# Predictions of a model fitted to DFT for possibly hypothetical materials (not calculations)

ML-r2SCAN with HSE06 band edges predicts that Nb3In on Si(111), with segregated P (remark: this method failed a lab check) has an E_c − E_F at the interface of 0.37 eV.
ML-r2SCAN with HSE06 band edges predicts that a film of TiP on InGaP2 (001) (remark: this method failed a lab check) has an E_c − E_F at the interface of 0.82 eV.
ML-r2SCAN with HSE06 band edges predicts that a film of TiNi2Ga on BAs (110) (remark: this method failed a lab check) has an E_c − E_F at the interface of 1.51 eV.
ML-r2SCAN with HSE06 band edges gives a film of Pd5B2 on Si (110), with Sc segregated at the interface (remark: this method failed a lab check) an E_c − E_F at the interface of 0.49 eV.
ML-r2SCAN with HSE06 band edges predicts that a film of AuCu on 3C-SiC (100) (remark: this method failed a lab check) has an E_c − E_F at the interface of 0.47 eV.
ML-r2SCAN with HSE06 band edges predicts that a film of ZrOs on β-Ga2O3 (-201) (remark: this method failed a lab check) has an E_c − E_F at the interface of -0.23 eV.
ML-r2SCAN with HSE06 band edges predicts that a film of Pd5In3 on AlGaN2 (10-10) (remark: this method failed a lab check) has an E_c − E_F at the interface of 2.28 eV.
ML-r2SCAN with HSE06 band edges gives a film of Ta2Co on AlAs (110) (remark: this method failed a lab check) an E_c − E_F at the interface of 0.75 eV.
ML-r2SCAN with HSE06 band edges predicts that a film of MnSi on ZnO (0001) (remark: this method failed a lab check) has an E_c − E_F at the interface of -0.52 eV.
ML-r2SCAN with HSE06 band edges predicts that a film of Re on c-BN (110) (remark: this method failed a lab check) has an E_c − E_F at the interface of 3.15 eV.
ML-r2SCAN with HSE06 band edges gives a film of NbPd3 on 6H-SiC (000-1) (remark: this method failed a lab check) an E_c − E_F at the interface of 1.00 eV.
ML-r2SCAN with HSE06 band edges predicts that a film of Ni3Sn4 on InAlP2 (001) (remark: this method failed a lab check) has an E_c − E_F at the interface of 1.20 eV.
ML-r2SCAN with HSE06 band edges gives a film of PtBi on 3C-SiC (110) (remark: this method failed a lab check) an E_c − E_F at the interface of 0.75 eV.
ML-r2SCAN with HSE06 band edges predicts that a film of Zr3In on AlSb (001) (remark: this method failed a lab check) has an E_c − E_F at the interface of 0.87 eV.
ML-r2SCAN with HSE06 band edges predicts that a film of Cr on 4H-SiC (0001) (remark: this method failed a lab check) has an E_c − E_F at the interface of 1.38 eV.
ML-r2SCAN with HSE06 band edges predicts that a film of YS on AlGaN2 (10-10) (remark: this method failed a lab check) has an E_c − E_F at the interface of 1.65 eV.
ML-r2SCAN with HSE06 band edges gives a film of ZrCu5 on AlN (0001) (remark: this method failed a lab check) an E_c − E_F at the interface of 2.75 eV.
ML-r2SCAN with HSE06 band edges gives a film of ErH2 on ZnO (10-10) (remark: this method failed a lab check; 4f levels left out) an E_c − E_F at the interface of -0.26 eV.
ML-r2SCAN with HSE06 band edges gives a film of Ru2P on Si (110), with La segregated at the interface (remark: this method failed a lab check) an E_c − E_F at the interface of 0.44 eV.
ML-r2SCAN with HSE06 band edges predicts that a film of Pt2Si on β-Ga2O3 (100) (remark: this method failed a lab check) has an E_c − E_F at the interface of 0.61 eV.
ML-r2SCAN with HSE06 band edges predicts that Nb3Pt on Si(001), with segregated Al (remark: this method failed a lab check) has an E_c − E_F at the interface of 0.45 eV.
ML-r2SCAN with HSE06 band edges gives a film of AuPb2 on Ge (111) (remark: this method failed a lab check) an E_c − E_F at the interface of 0.69 eV.
ML-r2SCAN with HSE06 band edges predicts that a film of Pd2Si on c-BN (110) (remark: this method failed a lab check) has an E_c − E_F at the interface of 2.65 eV.
ML-r2SCAN with HSE06 band edges gives a film of Sc2Pt on AlN (0001) (remark: this method failed a lab check) an E_c − E_F at the interface of 2.78 eV.
ML-r2SCAN with HSE06 band edges predicts that LaS on N-terminated diamond(110) (remark: this method failed a lab check) has an E_c − E_F at the interface of 2.21 eV.
ML-r2SCAN with HSE06 band edges gives a film of Tl on Ge (111) (remark: this method failed a lab check) an E_c − E_F at the interface of 0.68 eV.
ML-r2SCAN with HSE06 band edges predicts that Rh on AlN(000-1) (remark: this method failed a lab check) has an E_c − E_F at the interface of 3.23 eV.
ML-r2SCAN with HSE06 band edges predicts that Ti2Pd3 on ZnSe(110) (remark: this method failed a lab check) has an E_c − E_F at the interface of 0.74 eV.
ML-r2SCAN with HSE06 band edges gives a film of Pt2Ge on 4H-SiC (0001) (remark: this method failed a lab check) an E_c − E_F at the interface of 1.76 eV.
ML-r2SCAN with HSE06 band edges gives ZrW2 on InAs(110) (remark: this method failed a lab check) an E_c − E_F at the interface of -0.48 eV.
ML-r2SCAN with HSE06 band edges gives a film of Hf2Ni on Si (110), with Pt segregated at the interface (remark: this method failed a lab check) an E_c − E_F at the interface of 0.51 eV.
ML-r2SCAN with HSE06 band edges gives a film of LaGe on AlN (10-10) (remark: this method failed a lab check) an E_c − E_F at the interface of 2.39 eV.